monoclinic La4Ir3 in #12; ML-r2SCAN; longitudinal sound speed 3.09 km/s
cubic Na6HgF8 in #225; ML-r2SCAN+rVV10; longitudinal sound speed 4.39 km/s
orthorhombic Y2RuRhZn in #44; ML-r2SCAN; longitudinal sound speed 4.57 km/s
orthorhombic Mg2ZnSi in #38; ML-r2SCAN; longitudinal sound speed 5.81 km/s
hexagonal ScMgZn in #189; ML-r2SCAN; longitudinal sound speed 5.47 km/s
rhombohedral Hf3NiCu2Al6 in #166; ML-r2SCAN; longitudinal sound speed 5.89 km/s
monoclinic Ca4SnO5 in #12; ML-r2SCAN+rVV10; longitudinal sound speed 6.84 km/s
cubic Sr4Al9In3 in #221; ML-r2SCAN; longitudinal sound speed 4.74 km/s
orthorhombic Zr8O15H2 in #25; ML-r2SCAN; longitudinal sound speed 7.00 km/s
orthorhombic CsC8 in #70; ML-r2SCAN; longitudinal sound speed 8.23 km/s
tetragonal Y4MgAu5 in #123; ML-r2SCAN; longitudinal sound speed 3.57 km/s
tetragonal Ba2NbWO6 in #139; ML-r2SCAN+U; longitudinal sound speed 6.12 km/s
tetragonal Tc2Zn3InMn4 in #115; ML-r2SCAN; longitudinal sound speed 4.87 km/s
TbFe4B in P6/mmm; ML-r2SCAN; longitudinal sound speed 5.69 km/s
ScPt9Sn2 in P4/mmm; ML-r2SCAN; longitudinal sound speed 4.28 km/s
La3TaO7 in Cmcm; ML-r2SCAN; longitudinal sound speed 5.76 km/s
triclinic Cs6Cu3Bi2Sb3Se17 in #2; ML-r2SCAN+rVV10; longitudinal sound speed 2.53 km/s
monoclinic Ta4Nb2B18Pd2Rh in #6; ML-r2SCAN; longitudinal sound speed 7.43 km/s
rhombohedral BaNb4Te8 in #166; ML-r2SCAN+rVV10; longitudinal sound speed 3.15 km/s
trigonal Y2Zn3GaSi4Ni3Rh5 in #143; ML-r2SCAN; longitudinal sound speed 5.57 km/s
orthorhombic La10Y5Bi3Se15 in #26; ML-r2SCAN+rVV10; longitudinal sound speed 4.17 km/s
orthorhombic Li3Ca2Mn5Ir3Pt2C10 in #65; ML-r2SCAN; longitudinal sound speed 5.32 km/s
HfZr2Ga2 in P4/mbm; ML-r2SCAN; longitudinal sound speed 5.15 km/s
tetragonal SrRhPdGa2 in #119; ML-r2SCAN; longitudinal sound speed 4.27 km/s
RuZr2Te4 in C2/m; ML-r2SCAN; longitudinal sound speed 4.15 km/s
tetragonal La13Si2Sb2Ir6Pd5 in #99; ML-r2SCAN; longitudinal sound speed 3.64 km/s
cubic Ba4Cu6O19 in #197; ML-r2SCAN; longitudinal sound speed 4.74 km/s
monoclinic KP3OBr3 in #15; ML-r2SCAN; longitudinal sound speed 2.65 km/s
hexagonal Pd3Ni in #182; ML-r2SCAN; longitudinal sound speed 4.78 km/s
rhombohedral V2Cu4Si4Sn4CN in #160; ML-r2SCAN; longitudinal sound speed 5.28 km/s
rhombohedral CuTaO3 in #167; ML-r2SCAN; longitudinal sound speed 6.15 km/s
tetragonal Y2ZrSiPt in #123; ML-r2SCAN; longitudinal sound speed 4.62 km/s